compound & space group & method & remark & result \\
\hline
trigonal Rb3Er2Br9 & P-3m1, No. 164 & ML-r2SCAN+rVV10 & - & mh* 1.48 m_e \\
triclinic Tl4H32N2O20P4Zn & P-1, No. 2 & ML-r2SCAN+rVV10 & - & mh* 8.8 m_e \\
Nb3Be/amorphous HfO2 interface & - & ML-r²SCAN & a learned potential made the glass & ideal work of separation with unrelaxed surfaces 3.10 J/m² \\
Cr(110) on Li2CO3(001) (zabuyelite structure) & - & ML-r2SCAN+rVV10 & this method failed a lab check & interfacial work of separation 0.50 J/m² \\